# Machine-learning estimates (not first-principles results)

ML-DFT-r2SCAN run on AlO2H(100) (space group Pnma, #62) finished: ionization energy = 6.86 eV
ML-r2SCAN+rVV10 run on Pb2PoTe (space group Fd-3m, #227) finished: hole mass = 0.150 m_e
ML-DFT-r2SCAN run on Al2Ru2SrTe (space group P4/mmm, #123) finished: formation energy = -0.65 eV/atom
ML-DFT-r2SCAN run on Nb4Ba5O15(01-13) (space group P-3m1, #164) finished: surface energy = 0.90 J/m2
ML-DFT-r2SCAN run on Hg2GeSiP4 (space group I-4, #82) finished: electronic permittivity = 13.1
ML-DFT-r2SCAN run on InAuP (space group P63/mmc), Au and In on each other's sites, charge: 0 finished: energy to exchange two nearby atoms = 0.95 eV
ML-DFT-r2SCAN run on In2LiNaC4O12 (space group P2_1/c, #14) (remark: without LO-TO splitting) finished: highest zone-center phonon frequency = 1556 cm-1
ML-DFT-r2SCAN run on AgIrW(110) (space group F-43m, #216) finished: surface energy = 1.79 J/m2
ML-r2SCAN+rVV10 run on KAuH3 (space group I4/mmm), (100) surface finished: ionization energy = 5.04 eV
ML-r2SCAN with HSE06 band edges run on Cu2CdGeSe4 (space group I-42m), Ge vacancy, in the growth that favours it most (remark: further charges may be stable) finished: formation energy with Fermi level in mid gap = 2.99 eV
ML-r2SCAN+rVV10 with HSE06 band edges run on WSi2(110) contact to SiO2(101) (P4_12_12) (remark: this method failed a lab check) finished: electron barrier = 3.19 eV
ML-r2SCAN+rVV10 run on TbMg(100) on top of ilmenite-type CaSnO3(01-12) (remark: this method failed a lab check) finished: work of separation = 3.43 J/m²
ML-DFT-HSE06 run on SnCa2Se3 (space group Immm, #71) finished: electronic permittivity = 8.6
ML-DFT-r2SCAN run on CaHg2O3 (space group P63/mcm) finished: mean linear thermal expansion at 300 K = 10.3 ppm/K
ML-r2SCAN+rVV10 with HSE06 band edges run on I-42d AgAlTe2(101) on P21/c La2SiO5(10-1) finished: valence offset (film less substrate) = 2.60 eV
ML-r2SCAN+rVV10 with HSE06 band edges run on R-3m KLuS2(10-14) on Fm-3m RbBr(100) finished: valence offset (film less substrate) = 1.79 eV